compound  space group  method  reflectivity below the band gap
C15H14CoN2O4  P-1  ML-r2SCAN meta-GGA  0.081